{"compound": "AgBaSSe₂Y", "space_group": "Cmcm, no. 63", "system": "silver monovacancy, in the growth that favours it most", "method": "ML-r²SCAN+rVV10 with HSE06 band edges", "remark": "further charges may be stable", "formation energy (charge -1, Fermi level at VBM) [eV]": 1.06}
{"compound": "BGO (bismuth germanate)", "system": "nitrogen substituting for oxygen, in the growth that favours it most", "method": "ML-r²SCAN with HSE06 band edges", "remark": "further charges may be stable", "formation energy (charge -1, Fermi level at VBM) [eV]": 4.95}
{"compound": "yttrium pentaphosphide (YP₅)", "space_group": "P2₁/m, no. 11", "system": "hydrogen in an interstitial position, in the growth that favours it most", "method": "ML-r²SCAN with HSE06 band edges", "remark": "further charges may be stable", "formation energy (charge -1, Fermi level at VBM) [eV]": 2.61}
{"compound": "AsSbSnZn", "space_group": "Cc, no. 9", "system": "carbon substituting for arsenic, in the growth that favours it most", "method": "ML-r²SCAN+rVV10 with HSE06 band edges", "remark": "further charges may be stable", "formation energy (charge -1, Fermi level at VBM) [eV]": 2.60}
{"compound": "CuNb3O8", "space_group": "P21/c", "system": "N on O's site, in the growth that favours it most", "method": "ML-r²SCAN with HSE06 band edges", "remark": "further charges may be stable", "formation energy (charge -1, Fermi level at VBM) [eV]": 3.70}
{"compound": "MgAl2C2", "space_group": "P-3m1", "system": "Ge on Al's site, in the growth that favours it most", "method": "ML-r²SCAN with HSE06 band edges", "remark": "further charges may be stable", "formation energy (charge -1, Fermi level at VBM) [eV]": 4.94}
{"compound": "GaN", "space_group": "F-43m", "system": "N vacancy, in the growth that favours it most", "method": "ML-r²SCAN with HSE06 band edges", "remark": "further charges may be stable", "formation energy (charge -1, Fermi level at VBM) [eV]": 6.05}
{"compound": "BaF₆MgNi", "space_group": "P3̄1c, no. 163", "system": "hydrogen in an interstitial position, in the growth that favours it most", "method": "ML-r²SCAN+rVV10 with HSE06 band edges", "remark": "further charges may be stable", "formation energy (charge -1, Fermi level at VBM) [eV]": 7.06}
{"compound": "Al₂Cu₃GaSe₆", "space_group": "C2, no. 5", "system": "gadolinium substituting for aluminum, in the growth that favours it most", "method": "ML-r²SCAN with HSE06 band edges", "remark": "further charges may be stable", "formation energy (charge -1, Fermi level at VBM) [eV]": 3.74}
{"compound": "Ca₃Ge₂Sr", "space_group": "Pmc2₁, no. 26", "system": "lithium substituting for calcium, in the growth that favours it most", "method": "ML-r²SCAN with HSE06 band edges", "remark": "further charges may be stable", "formation energy (charge -1, Fermi level at VBM) [eV]": 0.63}
{"compound": "iron ditelluride (FeTe₂)", "space_group": "Pnnm, no. 58", "system": "arsenic substituting for tellurium, in the growth that favours it most", "method": "ML-r²SCAN with HSE06 band edges", "remark": "further charges may be stable", "formation energy (charge -1, Fermi level at VBM) [eV]": 0.86}
{"compound": "CaMgTaP3", "space_group": "Cmc21", "system": "interstitial H, in the growth that favours it most", "method": "ML-r²SCAN with HSE06 band edges", "remark": "further charges may be stable", "formation energy (charge -1, Fermi level at VBM) [eV]": 2.24}